The following values are all machine-learning estimates of the named functional's results, rather than calculations or measurements. Some random noise has been added.

With the ML-HSE06 functional, the binding energy (cost of moving the two defects far apart, all species neutral) for a complex of the Pd_i defect and Au at an interstitial site at nearest-neighbour separation in SiGe works out to 1.16 eV.
We report the ML-HSE06 pair dissociation energy (energy needed to split the neutral pair into isolated neutral defects) for the 1NN complex of Sr at a site normally held by Si with substitutional Bi on the Si site in SiGe as 1.4 eV.
For the nearest-neighbour configuration of a single Nb interstitial and the Fe-on-Ge substitution in SiGe, we find the ML-HSE06 binding energy (neutral pair relative to its separate neutral parts, positive if bound) to be 2.17 eV.
The ML-HSE06 number for the complex binding energy (sum of the two neutral formation energies minus that of the neutral pair) of a single Ag interstitial adjacent to H substituting for Si in SiGe is about 2.81 eV.
The entry for a vacancy whose nearest neighbours include four In in Ge after capturing one N atom in an interstitial position records the ML-HSE06 trap binding energy (last interstitial only, all species neutral, positive if trapped) as 3.6 eV.
What does ML-HSE06 give for the neutral complex binding energy of SiGe, ordered as zinc blende (the real alloy is random) with substitutional Li on the Ge site sitting right next to the Sc interstitial? about 3.0 eV.
The ML-HSE06 binding energy for a defect pair in Ge with the Hf-on-Ge substitution next to one C atom in an interstitial position (remark: all defects neutral) is 2.1 eV.
For a system consisting of the first-neighbour pair formed by the Sb-on-Ge substitution and P substituting for Ge in SiGe (F-43m) (remark: all defects neutral), the ML-HSE06 pair binding energy is about 0.2 eV.
With exchange and correlation described by ML-HSE06, the defect-pair binding energy (all species neutral, positive for attraction) for a defect pair in SiGe with vanadium substituting for Si next to a single Au atom replacing Ge is about 1.45 eV.
For the binding energy (separated minus paired, all defects neutral) of the Re-on-Ge substitution adjacent to Fe at a site normally held by Ge in SiGe, ordered as zinc blende (the real alloy is random), ML-HSE06 yields 0.4 eV.
ML-HSE06 predicts the binding energy of the added interstitial for O at an interstitial site attached to the vacancy-dopant cluster In3V in Ge (remark: all defects neutral) to be 2.69 eV.
The table lists the ML-HSE06 total complex binding energy (summed formation energies of the neutral constituents minus that of the neutral cluster) for a vacancy decorated with one Mg and one Sb on adjacent substitutional sites in Si (Fd-3m) as 4.44 eV.
Estimated trapping energy (energy released when the neutral cluster binds one more neutral interstitial) for Ge (Fd-3m) containing a single Cl interstitial attached to a vacancy whose nearest neighbours include one Se (ML-HSE06): about 2.57 eV.
For a complex of an interstitial Mo atom and Se at a site normally held by Si at nearest-neighbour separation in silicon, we find the ML-HSE06 binding energy (cost of moving the two defects far apart, all species neutral) to be 0.50 eV.
Density functional theory with ML-HSE06 puts the pairing energy (isolated neutral defects minus neutral pair, positive if bound) for the first-neighbour pair formed by Al substituting for Ge and substitutional Sr on the Si site in SiGe (F-43m) at about 1.2 eV.
The entry for a cluster of one Zn and one In substituted next to a vacancy in germanium records the ML-HSE06 total binding energy (fully separated minus clustered, neutral charge states throughout) as 2.4 eV.
Result for interstitial Na held at the Zn2V cluster in germanium, ML-HSE06 level, sequential binding energy (energy with which the preformed neutral cluster holds one further neutral interstitial): 2.4 eV.
If you need the association energy (energy released on pairing, with all species neutral) for the first-neighbour pair formed by an extra F atom between lattice sites and the vanadium-on-Ge substitution in SiGe (F-43m), ML-HSE06 gives 2.13 eV.
